# Properties predicted by machine learning for materials that may not exist

crystal, space group, theory, vibrational free energy F_vib at T = 50 K [meV atom⁻¹]
BaSc2S4, Pnma, ML-DFT (r2SCAN), 37.4
V3Cu, Pm-3n, ML-DFT (r2SCAN), 37.1
KCa8SN9, C2/m, ML-DFT (r2SCAN), 58.7
La2NbPWO11, P4/n, ML-DFT (r2SCAN), 74.3
Mn3Fe2Bi4AsO18, R3m, ML-r²SCAN+U, 63.6
C4H10SrCl4F6N2, C2/c, ML-r²SCAN+rVV10, 174.2
CaCrF5, C2/c, ML-DFT (r2SCAN), 53.9
Hf2Ag7Hg3F21, I4/mmm, ML-DFT (r2SCAN), 35.8
BaCa5S6, C2/m, ML-r²SCAN+rVV10, 34.4
SrMgS2, P4/nmm, ML-r²SCAN+rVV10, 36.5
Li(H2SeO3)(HSeO3), Pc, ML-DFT (r2SCAN), 125.4
Ga3(PO4)2, P21/c, ML-r²SCAN+U, 85.6